Surrogate-model predictions

When W migration by the interstitial mechanism in ZnSe (space group F-43m) (zinc-blende, charge +2) is calculated with ML-HSE, the migration barrier is 1.1 eV. We ran ML-HSE on a complex of a substitutional carbon impurity at the hafnium site and a substitutional fluorine impurity at the oxygen site in o-hafnium oxide (space group Pca2₁, no. 29) and found that its pairing energy (isolated defects minus complex) for C_Hf⁰ + F_O⁺¹ ⇌ (C_Hf–F_O)⁺¹ is 0.87 eV. When a complex of a substitutional chlorine impurity at the oxygen site and the carbon interstitial in α-quartz germanium dioxide (space group P3₁21, no. 152) is calculated with estimated HSE, the pairing energy (isolated defects minus complex) for Cl_O⁺¹ + Cᵢ⁻² ⇌ (Cl_O–Cᵢ)⁻¹ is 2.8 eV. We ran ML-predicted HSE on Fe migration by the interstitial mechanism in ZnTe (space group F-43m) (zinc-blende, charge 0) and found that its migration barrier is 0.52 eV. We ran ML-estimated HSE on a complex of a substitutional tantalum impurity at the aluminum site and the nickel interstitial in θ-alumina and found that its pairing energy (isolated defects minus complex) for Ta_Al⁺¹ + Niᵢ⁰ ⇌ (Ta_Al–Niᵢ)⁺¹ is 0.7 eV. When I on O's site next to Nb on Ce's site in ceria (CeO2) (space group Fm-3m) is calculated with ML-HSE, the pairing energy (isolated defects minus complex) for neutral defects is 1.29 eV. We ran surrogate r²SCAN on Ru migration by the interstitial mechanism in CdTe (space group F-43m) (zinc-blende, charge +3) and found that its migration barrier is 0.98 eV. We ran estimated HSE on a complex of a substitutional antimony impurity at the calcium site and the hydrogen interstitial in CaF₂ (calcium fluoride) (space group Fm-3m, no. 225) (remark: shallow levels aren't counted) and found that its transition level ε(-2/-4) measured from the VBM is 9.2 eV.